At the ML-r²SCAN+rVV10 level, a PbF$_{2}$ (111) [Fm$\bar{3}$m]/Mn$_{2}$Au (110) [I4/mmm] junction (remark: this method failed a lab check) shows an interface separation energy of 1.1 J/m^2.
At the ML-r²SCAN+rVV10 level, P21/m NbSe3(001) on Fm-3m K2SnCl6(100) (remark: this method failed a lab check) shows an interface separation energy of 0.2 J/m^2.
At the ML-r²SCAN+rVV10 level, a NaBr (100) [Fm$\bar{3}$m]/4H SiC (10$\bar{1}$0) junction (remark: this method failed a lab check) shows an interface separation energy of 0.6 J/m^2.
At the ML-r²SCAN+rVV10 level, an YAg (100) [Pm$\bar{3}$m]/Pd (100) [Fm$\bar{3}$m] junction (remark: this method failed a lab check) shows an interface separation energy of 4.5 J/m^2.
At the ML-r²SCAN+rVV10 level, Pm-3m NdZn(100) on P42/mnm SnO2(110), fit 2 (remark: this method failed a lab check) shows an interface separation energy of 3.5 J/m^2.
According to ML-r²SCAN+rVV10, an Ag (111) [Fm$\bar{3}$m]/Ag$_{2}$GeS$_{3}$ (110) [Cmc2$_{1}$] junction (remark: this method failed a lab check) has an interface separation energy of 1.2 J/m^2.
According to ML-r²SCAN+rVV10, P42/mnm NiF2(101) on I222 Ag2BaSnSe4(001) (remark: this method failed a lab check) has an interface separation energy of 0.7 J/m^2.
At the ML-r²SCAN+rVV10 level, a NaCl (100) [Fm$\bar{3}$m]/Sr$_{2}$NI (10$\bar{1}$4) [R$\bar{3}$m] junction (remark: this method failed a lab check) shows an interface separation energy of 0.4 J/m^2.
According to ML-r²SCAN+rVV10, a Cu (110) [Fm$\bar{3}$m]/Bi$_{2}$Te$_{2}$S (0001) [R$\bar{3}$m] junction (remark: this method failed a lab check) has an interface separation energy of 1.1 J/m^2.
At the ML-r²SCAN+rVV10 level, a CdZnTe$_{2}$ (100) [P$\bar{4}$m2] [zincblende (110)]/Al$_{2}$TiO$_{5}$ (010) [Cmcm] junction (remark: this method failed a lab check) shows an interface separation energy of 0.3 J/m^2.
According to ML-r²SCAN+rVV10, a LiI (110) [Fm$\bar{3}$m]/Sc$_{2}$C (0001) [P$\bar{3}$m1] junction, coincidence cell 2 (remark: this method failed a lab check) has an interface separation energy of 1.0 J/m^2.
According to ML-r²SCAN+rVV10, a SrCaSn (101) [Pnma]/TaON (11$\bar{1}$) [P2$_{1}$/c] junction (remark: this method failed a lab check) has an interface separation energy of 1.5 J/m^2.